Q: What does ML-r2SCAN give for BiGaMg₂S₅ in Pmc2₁, No. 26?
A: The formation energy from the elements is -1.09 eV atom⁻¹.

Task: estimate the ML-r2SCAN+rVV10 result for Br₂ClI₃NbRb in Cc, No. 9.
Answer: formation energy from the elements -1.17 eV atom⁻¹